crystal & space group & case & functional & remark & result \\
\hline
(001)-oriented InCu₂Gd₅ surface & I4/mmm, No. 139 & - & ML-r²SCAN & - & work function 3.54 eV \\
GaCo₂B₂ & Cmmm, No. 65 & - & ML-r²SCAN & - & mean linear thermal expansion at 300 K 10.5 ppm/K \\
Ti₂HfO₆ & C2/c, No. 15 & - & ML-r²SCAN & - & hole mass 2.55 m_e \\
(111̄)-oriented HfGe₁₅H₆₄ surface & P1, No. 1 & - & ML-r²SCAN+rVV10 & - & surface energy 0.07 J/m² \\
crystalline Au₃Ta/amorphous HfSiO₄ stack & - & - & ML-r²SCAN & a learned potential made the glass; this method failed a lab check & effective work function 4.71 eV \\
Re & Fm-3m & dilute Ti solute & ML-r²SCAN & - & heat of solution from its element -1.10 eV \\
C₆H₂MnN₂O₄ & P2₁/c, No. 14 & - & ML-HSE06 & - & estimated band gap 3.16 eV \\
ZnSnSbAs & Cc & O on As's site & ML-r²SCAN+rVV10 with HSE06 band edges & further charges may be stable & transition level above valence band (+1/0) 0.16 eV \\
Sn₃Ni₂ & P6₃/mmc, No. 194 & - & ML-r²SCAN & - & shear modulus 48.3 GPa \\
50GeO₂-38.9ZnO-11.1In₂O₃ glass (mol%) & - & - & ML-r²SCAN+rVV10 & a learned potential made the glass & density 5.28 g/cm³ \\
InAsP (25% P)/InGaAs (62.5% In) heterojunction on In₀.₅₆₂₅Al₀.₄₃₇₅As₀.₃₁₂₅P₀.₆₈₇₅(001) & - & - & ML-HSE06 + spin-orbit coupling & this method failed a lab check & electron barrier from the first layer into the second 0.00 eV \\
CdAgCs₂Cl₆ & I4/mmm, No. 139 & - & ML-r²SCAN+rVV10 & - & hole mass 0.96 m_e \\
(103)-oriented Hf₃Ge₄PtO₁₆ surface & I4₁/a, No. 88 & from the bulk band edges & ML-HSE06 & - & ionization energy 8.10 eV \\
CuCaF₄ & I4/mcm, No. 140 & pair of Ca_Cu and Cu_Ca antisite defects, charge: 0 & ML-r²SCAN & - & energy to exchange two nearby atoms 1.81 eV \\
zinc metaphosphate (ZnP₂O₆) & C2/c, No. 15 & - & ML-r²SCAN & - & shear modulus 48.2 GPa \\
(112̄2)-oriented Ta₃₂SnBa₇O₈₈ surface & P312, No. 149 & from the bulk band edges & ML-HSE06 & - & ionization energy 7.10 eV \\
Fd3̄m YPt₂(100) on a F4̄3m ZnTe(110) substrate & - & - & ML-r²SCAN+rVV10 with HSE06 band edges & this method failed a lab check & electron barrier 1.14 eV \\
rock salt lithium fluoride & - & - & ML-r²SCAN & - & electron effective mass 0.79 electron masses \\
InCsTe₂O₆ & P6₃mc, No. 186 & - & ML-r²SCAN & - & hole mass 4.2 m_e \\
P2₁/c ZnAs₂(100) on a Fd3̄m ZnAl₂O₄(100) substrate, coincidence cell 2 & - & - & ML-r²SCAN+rVV10 with HSE06 band edges & - & valence offset (film less substrate) 3.62 eV \\
amorphous MgO₀.₆₁N₀.₂₆ deposited on Ge & - & - & ML-r²SCAN with hybrid band edges & a learned potential made the glass; this method failed a lab check & electron barrier 1.16 eV \\
PuPaAc₂N₆ & R3m, No. 160 & - & ML-r²SCAN & - & electron effective mass 8.7 electron masses \\
Cs5KH6 & C2/m & - & ML-r²SCAN+rVV10 & - & estimated band gap 2.67 eV \\
MnSc₄O₇ & Cm, No. 8 & - & ML-r²SCAN and HSE06 & - & static dielectric constant 23.5 \\